# ML estimates for real and hypothetical materials (not first-principles results)

a hexagonal La(0001)/orthorhombic NaAlF4(010) junction was studied in ML-r2SCAN+rVV10 (remark: this method failed a lab check), where its interface separation energy equals 0.4 J m⁻². Within ML-r2SCAN+rVV10, non-crystalline Sb43Se28Ba19Ge10 (remark: a learned potential made the glass) is found to have an E_form of -0.5 eV per atom. amorphous SiO2/HfO2 with an oxide layer of 75% Rb and 25% Gd was studied in ML-DFT (r2SCAN) (remark: a learned potential made the glass; this method failed a lab check; the HfO2 is largely crystalline), where its gate threshold voltage shift equals -1.72 V. AuRu5Ta4 (P4/mmm) was studied in ML-DFT (r2SCAN), where its free-carrier plasma frequency equals 3.6 eV. Sn4Pd4CoHf3 (P-43m) was studied in ML-DFT (r2SCAN), where its formation energy per atom equals -0.6 eV per atom. Ca4NbAl4Si2Sn (Cm) was studied in ML-DFT (r2SCAN), where its free-carrier plasma frequency equals 2.4 eV. Within ML-r2SCAN+rVV10, BL TaNi2Te2 (remark: this method failed a lab check) is found to have a separation work of 0.37 J m⁻². AgLa11Li4Sb2 (I4/mmm) was studied in ML-r2SCAN+rVV10, where its bulk modulus B equals 34 GPa. Within ML-HSE06 with spin–orbit coupling, the In0.1875Ga0.8125N/Al0.5625Ga0.4375N interface, coherently strained to (10−10)-oriented ZnO (remark: this method failed a lab check) is found to have a conduction band discontinuity ΔEc (positive if higher in Al0.5625Ga0.4375N) of 1.0 eV. non-crystalline HfO2–MgO–SiO2 (72 mol% HfO2, 22 mol% MgO, 6 mol% SiO2) was studied in ML-DFT (r2SCAN) (remark: a learned potential made the glass), where its ε(0) equals 17. Within ML-DFT (r2SCAN), Os6Th10Hf6Nd2Sr3 (I4/mmm) is found to have an electron-phonon resistivity at 300 K of 90 μΩ-cm. Within ML-optB86b-vdW, GeS2 (Fdd2) is found to have a formation energy per atom of -0.3 eV per atom.